Estimates from a network trained on simulations for possibly hypothetical materials (not first-principles results).

With ML-DFT (r2SCAN), we obtain for Ag<sub>5</sub>VZn<sub>2</sub> (space group I4/mmm) an energy of formation of 0.06 eV per atom.
With an ML model of a dielectric-dependent hybrid with spin–orbit coupling, we obtain for the junction between β-(In<sub>0.125</sub>Ga<sub>0.875</sub>)<sub>2</sub>O<sub>3</sub> and β-Al<sub>1.25</sub>In<sub>0.25</sub>Ga<sub>0.5</sub>O<sub>3</sub> grown on β-Al<sub>0.75</sub>In<sub>0.5</sub>Ga<sub>0.75</sub>O<sub>3</sub>(−201) (remark: this method failed a lab check) a hole barrier from the first layer into the second of 0.26 eV.
With ML-r2SCAN+rVV10 with HSE06 band edges, we obtain for ZrO<sub>2</sub>(210) (polar orthorhombic hafnia type) with an Al(111) overlayer an electron barrier of 1.32 eV.
Calculations on Ca<sub>2</sub>In<sub>2</sub>Zn (space group C2/m) with ML-DFT (r2SCAN) yield a shear modulus of 23.8 GPa.